SiGe (Ge content 65.625%)–SiGe (Ge content 68.75%) heterointerface, strained to Si₀.₇₁₈₇₅Ge₀.₂₈₁₂₅ (001)
functional: ML-HSE06 with spin–orbit coupling
remark: this method failed a lab check
CBM of Si₀.₃₁₂₅Ge₀.₆₈₇₅ relative to Si₀.₃₄₃₇₅Ge₀.₆₅₆₂₅: 0.0 eV

Pt₃Sn(111)/Sc₂O₃(110) (bixbyite structure) stack
functional: ML-r²SCAN+rVV10 with HSE06 band edges
ΦBn: 2.9 eV

Cu2AlCeLi4 (I-4)
functional: an ML model of an optimally tuned hybrid with spin-orbit coupling
predicted band-gap energy: 0.6 eV

ML MoSSe (Se side down)/Cd(0001) interface
functional: ML-r²SCAN+rVV10
unrelaxed W_sep: 0.5 J/m2

Na₃YAc₂S₆ (C2/m, No. 12)
functional: ML-r²SCAN+rVV10
me*: 0.6 m_e

BErO₃ (Pnma, No. 62), at 300 K
functional: ML-DFT-r2SCAN
lattice thermal conductivity κl in the absence of isotopic disorder: 5 W/(m·K)

amorphous Mo91Ge9 oxide
functional: ML-r²SCAN with HSE06's shift
remark: a learned potential made the glass; this method failed a lab check
predicted optical band gap Eg from the Tauc plot: 3.9 eV

scandium(III) selenide (C2/m, No. 12), Zr on the Sc site
functional: ML-DFT-HSE06
remark: further charges may be stable
(+/0) CTL above the VBM: 1.4 eV

Ge3TeSe2 (P21/m)
functional: ML-r²SCAN+rVV10
me*: 0.23 m_e

melt-quenched amorphous (La₂O₃)₀.₂₈₄(HfO₂)₀.₄₅₄(Al₂O₃)₀.₁₃₅(SiO₂)₀.₁₂₈
functional: ML-r²SCAN with HSE06's shift
remark: a learned potential made the glass; this method failed a lab check
predicted optical band gap Eg from the Tauc plot: 5.7 eV

Fe17InO24 (Imm2), (010) surface, from the bulk band edges
functional: ML-DFT-HSE06
ionisation energy: 5.2 eV

ML InSe/Cr(110) interface
functional: ML-r²SCAN+rVV10
unrelaxed W_sep: 4.0 J/m2

amorphous Al₂O₃–Co₃Ir interface, interfacial oxygen 2 nm⁻²
functional: ML-DFT-r2SCAN
remark: a learned potential made the glass; this method failed a lab check
EWF: 5.0 eV

Ta4AlC3 (P63/mmc)
functional: ML-DFT-r2SCAN
ωp: 3.7 eV

ScI2 (I4/mmm), (001) surface
functional: ML-r²SCAN+rVV10
work function: 3.9 eV

DyCoGe (Pnma)
functional: ML-DFT-r2SCAN
E_form: -0.7 eV per atom